Estimates, from a fitted model

# ML-estimated energy gap [electron volts]; ML-estimated enthalpy of formation [eV/atom]; ML-estimated Young's modulus [GPa]; ML-estimated bulk modulus [gigapascals]; ML-estimated isotropic shear modulus [GPa]
K2Dy2Sn4O11, 4.00, -2.51, 197, 149, 79
GeSb2, 0.44, -0.03, 58, 40.2, 23
Gd0.7Sm0.3ScO3, 5.67, -3.88, 222, 174, 90
NaCe0.1Yb0.9P2S6, 1.88, -1.06, 39.8, 31.4, 15
Al1.02In1.96Ga1.02P3.4Sb0.6, 1.76, -0.43, 94, 74, 37
K0.05Rb0.45GePb1.75S4, 2.07, -0.62, 36.3, 25.7, 15
Mg2AgAlTe4, 2.45, -0.73, 39.7, 41.9, 15
Cd0.66Mg0.34O, 3.11, -1.89, 146, 141, 56
MoI0.27Br2.73, 2.07, -0.78, 21.8, 16.0, 8
Na2Cd2Se3, 2.12, -0.92, 37.4, 30.9, 14
GaAg3AsP3O13, 3.50, -1.84, 74, 75, 28
MnCu2Si2O7, 2.74, -2.20, 115, 105, 43
InAs0.27Sb0.73, 0.12, -0.18, 59, 50.1, 24
Eu2In5ClO9 (Pnn2), 2.20, -2.26, 128, 124, 50
Sr2CuS2Br2, 1.53, -1.80, 47.6, 38.4, 18
Sb2Ga2HgO7, 3.26, -1.63, 58, 55, 21
Rb3Ta2PS11, 2.25, -1.01, 26.0, 17.7, 10
La0.2Yb0.8Sb2S4, 1.04, -0.91, 51, 41.9, 21
BaHBr0.7F0.3, 4.36, -1.94, 48.2, 33.1, 20
Cu2CdSiS1.2Se2.8, 2.12, -0.53, 68, 73, 25
Sn2SbS1.81Se0.19I3, 1.59, -0.40, 24.5, 20.0, 10
PbRuO2I, 1.12, -0.95, 65, 54, 25
InSb0.05As0.95, 0.36, -0.28, 70, 58, 28
Sr0.1Ca1.9NiN2, 1.15, -0.81, 115, 83, 45
TiCuSI, 1.05, -0.94, 62, 47.3, 24
Ag0.08Cu1.64Zn1.16Sn0.99Se4, 1.02, -0.50, 64, 59, 24
Sn0.8Sr0.2Se (Fm-3m), 0.66, -0.76, 63, 49.3, 24
KYTi2O6, 3.31, -3.35, 241, 162, 100
Ga1.1As0.9Se0.015, 1.27, -0.39, 103, 70, 43
KYSiS4, 3.63, -1.66, 39.3, 28.2, 16
Sr0.75Ca0.25O, 5.67, -3.12, 151, 96, 62
Li2.8Ga2.2TeO6, 4.16, -2.03, 102, 75, 40